Estimates from a network trained on simulations for real and hypothetical materials (not first-principles results).

ML-r²SCAN+rVV10 run on Cs2Mg3Tl2Cl14 (space group Pca21) finished: hole mass = 8.7 m_e